Cd2V2O7 (#227) by ML-r²SCAN => bulk modulus 190 GPa
Ta6NbBi (Pmm2) by ML-r²SCAN => bulk modulus 191 GPa
Sr3InRhO6 (#147) by ML-r²SCAN => bulk modulus 119 GPa
ZnGeS3 (#20) by ML-r²SCAN+rVV10 => bulk modulus 41.3 GPa